Predictions of a model fitted to DFT.

interface between Nb<sub>3</sub>N and a-HfO<sub>2</sub>
functional: ML-DFT-r2SCAN
remark: a learned potential made the glass; this method failed a lab check
WF_eff: 3.72 eV

crystalline TaV on amorphous HfSiO4 with 4.5 O/nm² between them
functional: ML-DFT-r2SCAN
remark: a learned potential made the glass; this method failed a lab check
WF_eff: 4.30 eV

interface between Pt<sub>3</sub>Y and a-HfO<sub>2</sub>
functional: ML-DFT-r2SCAN
remark: a learned potential made the glass; this method failed a lab check
WF_eff: 4.35 eV

crystalline AlIr on amorphous ZrO2
functional: ML-DFT-r2SCAN
remark: a learned potential made the glass; this method failed a lab check
WF_eff: 4.09 eV

interface between Ca<sub>3</sub>Tc and a-SiO<sub>2</sub>
functional: ML-DFT-r2SCAN
remark: a learned potential made the glass; this method failed a lab check
WF_eff: 2.98 eV

interface between crystalline TaSrC<sub>2</sub> and a-HfSiO<sub>4</sub>, with 2 O/nm² at the interface
functional: ML-DFT-r2SCAN
remark: a learned potential made the glass; this method failed a lab check
WF_eff: 3.77 eV

interface between Sb<sub>3</sub>Y and a-ZrO<sub>2</sub>
functional: ML-DFT-r2SCAN
remark: a learned potential made the glass; this method failed a lab check
WF_eff: 3.94 eV

interface between crystalline OsC and a-HfSiO<sub>4</sub>
functional: ML-DFT-r2SCAN
remark: a learned potential made the glass; this method failed a lab check
WF_eff: 4.86 eV

AlTi on amorphous HfO2
functional: ML-DFT-r2SCAN
remark: a learned potential made the glass; this method failed a lab check
WF_eff: 3.61 eV

BaSn on amorphous ZrO2
functional: ML-DFT-r2SCAN
remark: a learned potential made the glass; this method failed a lab check
WF_eff: 3.54 eV

crystalline TiMoC2 on amorphous ZrO2
functional: ML-DFT-r2SCAN
remark: a learned potential made the glass; this method failed a lab check
WF_eff: 4.19 eV

interface between AgSi and a-ZrO<sub>2</sub>
functional: ML-DFT-r2SCAN
remark: a learned potential made the glass; this method failed a lab check
WF_eff: 4.00 eV

interface between largely disordered AlY and a-HfO<sub>2</sub>, with 2 O/nm² at the interface
functional: ML-DFT-r2SCAN
remark: a learned potential made the glass; this method failed a lab check
WF_eff: 3.37 eV

Ti on amorphous SiO2
functional: ML-DFT-r2SCAN
remark: a learned potential made the glass; this method failed a lab check
WF_eff: 3.75 eV

interface between crystalline NbTiN<sub>2</sub> and a-HfO<sub>2</sub>
functional: ML-DFT-r2SCAN
remark: a learned potential made the glass; this method failed a lab check
WF_eff: 3.67 eV

interface between Bi<sub>3</sub>Cu and a-Al<sub>2</sub>O<sub>3</sub>
functional: ML-DFT-r2SCAN
remark: a learned potential made the glass; this method failed a lab check
WF_eff: 4.36 eV

interface between largely disordered Hf<sub>3</sub>Be and a-HfO<sub>2</sub>, with 2 O/nm² at the interface
functional: ML-DFT-r2SCAN
remark: a learned potential made the glass; this method failed a lab check
WF_eff: 3.54 eV

interface between crystalline Ir<sub>3</sub>Bi and a-ZrO<sub>2</sub>
functional: ML-DFT-r2SCAN
remark: a learned potential made the glass; this method failed a lab check
WF_eff: 4.65 eV

crystalline MoPd on amorphous HfO2
functional: ML-DFT-r2SCAN
remark: a learned potential made the glass; this method failed a lab check
WF_eff: 4.36 eV

Be3Nb on amorphous ZrO2
functional: ML-DFT-r2SCAN
remark: a learned potential made the glass; this method failed a lab check
WF_eff: 3.81 eV

interface between crystalline Ta<sub>3</sub>Ru and a-Al<sub>2</sub>O<sub>3</sub>
functional: ML-DFT-r2SCAN
remark: a learned potential made the glass; this method failed a lab check
WF_eff: 4.11 eV

interface between Al<sub>3</sub>Mo and a-Al<sub>2</sub>O<sub>3</sub>
functional: ML-DFT-r2SCAN
remark: a learned potential made the glass; this method failed a lab check
WF_eff: 3.74 eV

interface between Re<sub>3</sub>Si and a-ZrO<sub>2</sub>
functional: ML-DFT-r2SCAN
remark: a learned potential made the glass; this method failed a lab check
WF_eff: 4.25 eV

interface between crystalline Mo<sub>3</sub>Ti and a-HfO<sub>2</sub>, with 4.5 O/nm² at the interface
functional: ML-DFT-r2SCAN
remark: a learned potential made the glass; this method failed a lab check
WF_eff: 4.09 eV